Estimates, from a fitted model

For each compound: ML-estimated Debye temperature [K]; ML-estimated formation energy [eV/atom]
intermetallic MnZn₂ is 344 -0.09
SrZr₄As₁₂ is 330 -0.8
Zr2Ni0.24Fe0.76 is 249 -0.23
intermetallic CaNiV₂ is 321 -0.01
Hf12Mg2Zr3GeC15 is 525 -1.0
intermetallic Yb₁₇Zr₂ (R-3m, rhombohedral) is 122 -0.05
LuB₁₀Mo₂ (I4/mmm, tetragonal) is 823 -0.44
BiCl₀.₈₅I₀.₁₅O is 188 -1.3
niobium nickel telluride NbNiTe₅ is 183 -0.35
intermetallic CeMnIn₃ is 210 -0.38
LaFe1.8Ni0.2Si2 is 425 -0.59
CeSbPt is 225 -1.2
Pb0.4Sn0.73Se0.27S0.6 is 186 -0.45
praseodymium scandium silicide PrScSi is 318 -0.75
Ce₁.₂Er₂.₈Ru₂In₀.₉₈Ge₄ is 254 -0.8
Dy2Fe2Te5 is 179 -0.9